ML-r²SCAN with HSE06 band edges gives a vacancy on the Zn sublattice in SrZnOSe [Cmcm] (defect formation energy minimized over growth conditions) (remark: further charges may be stable) a formation energy with Fermi level in mid gap of 0.8 eV.
ML-r²SCAN+rVV10 gives RbAc2GeAt2Br [P-6c2] a mean electron mass of 0.4 electron masses.